Machine-learning estimates, not calculations

According to ML-estimated HSE06, Te on O's site next to Te on O's site in β-Ga2O3 (space group C2/m) has a binding energy, neutral complex from neutral partners of 0.26 eV.